Estimates for ideal, clean interfaces

1. Pmmn RuB2(001) on R-3m RbPrSe2(10-14): estimated r²SCAN+rVV10 (remark: this method failed a lab check: work of separation) work of separation 1.6 J/m²
2. I4/mmm OsAl2(001) on P42/nmc ZrO2(101): estimated r²SCAN+rVV10 work of separation 1.9 J/m²